TiGaO3 in P-1 by ML-r2SCAN+U (remark: without LO-TO splitting) -> highest optical phonon frequency at Γ 724 cm^-1
Nb2Rh3Pt in Cmmm by ML-DFT-r2SCAN (remark: without LO-TO splitting) -> highest optical phonon frequency at Γ 226 cm^-1